Calculated results with some random noise added

[approximate HSE] bixbyite In2O3 [Ia-3, cubic], pair made of a Ga dopant on an In site and a N dopant on an O site (GaIn–NO): E_bind (energy cost of separating the pair) for Ga(In)^0 + N(O)^+ ⇌ (Ga(In)-N(O))^+ = 0.39 eV
[approximate HSE] monoclinic ZrO2, pair made of a Mg dopant on a Zr site and a Ti dopant on a Zr site (MgZr–TiZr): (2−/3−) defect level above the top of the valence band = 4.38 eV